# Learned estimates of DFT results for real and hypothetical materials

Crystal	Space group	Method	12 component of the elastic stiffness tensor in Voigt notation [GPa]
LaScIn2	P4/mmm	ML-DFT-r2SCAN	52
U2DyKO8	Pbcn, orthorhombic	ML-DFT-r2SCAN	58
YGeSn2	P-1, triclinic	ML-DFT-r2SCAN	41
Hf8BSe3S4	P-3m1, trigonal	ML-DFT-r2SCAN	70
CoLi3F6	P21/c, monoclinic	ML-DFT-r2SCAN	41
BaY6Mg2	C2/m	ML-DFT-r2SCAN	22
YLa3O2F8	P-3m1, trigonal	ML-DFT-r2SCAN	87
AlBaSiN3	P21, monoclinic	ML-DFT-r2SCAN	90
InFe2LaC	Cmcm, orthorhombic	ML-DFT-r2SCAN	62
Pd7Pb	Fm-3m	ML-DFT-r2SCAN	157
TbCoIn2	P-1	ML-DFT-r2SCAN	55
Pt3RuCa2	P63/mmc, hexagonal	ML-DFT-r2SCAN	105